Properties predicted by machine learning for possibly hypothetical materials.

Q: What does ML-r2SCAN+rVV10 give for the hexagonal rhenium(0001)/cubic barium stannate (100) interface, fit 3 (remark: this method failed a lab check)?
A: The work of separation (WoS) is 2.4 J/m^2.

Q: What does ML-r2SCAN+rVV10 give for the tetragonal titanium trialuminide (101)/cubic gallium nitride (100) interface, fit 2 (remark: this method failed a lab check)?
A: The work of separation (WoS) is 4.8 J/m^2.